Estimates, from a fitted model

For each compound: ML-estimated volume per atom V₀ [Å³]; ML-estimated hardness [gigapascals]
NaRhS$_{2}$ | 17.7, 3.2
ZrSbCa | 26, 3.6
Na$_{2}$O$_{8}$PdS$_{2}$ | 13.7, 3.1
CaTi2O2(PO4)2 | 11.9, 7.7
RbB$_{3}$PdO$_{7}$ | 13.0, 7.5
KLiY$_{2}$F$_{8}$ | 13.4, 2.2
Na3TaHO2F7 | 12.7, 1.7
NaSiAu | 19.6, 3.4
RhSbSe | 19.6, 9
orthorhombic CuK$_{2}$Sb (Cmcm) | 32, 1.1
ZrRu2Si2 | 15.1, 10
Cs$_{2}$ZnO$_{2}$ | 23, 1.9
Ba3GaSb3 | 38, 2.2
rhombohedral Bi$_{0.25}$Sb$_{0.75}$ (R$\bar{3}$m) | 32, 0.47
Sr$_{2}$Ti$_{5}$ZnO$_{13}$ | 11.8, 7.6
Sr$_{6}$Li$_{2}$Nb$_{2}$P$_{2}$O$_{17}$ | 13.0, 6.6
Ba$_{5}$P$_{3}$ | 35, 2.0
Cs2LiPd2F7 | 18.1, 2.2
BeCd$_{3}$Te$_{4}$ | 30, 1.3
MgC$_{4}$F$_{6}$ | 12.5, 2.4
Ti$_{5}$Si$_{2.4}$Ge$_{0.6}$ | 15.6, 13
orthorhombic Ti$_{3}$MoY$_{2}$S$_{12}$ (Pnma) | 21, 2.5
Na2Ti3Mn3Se4O18 | 13.3, 3.9
FeCu$_{2}$P$_{2}$HO$_{9}$ | 10.8, 6.7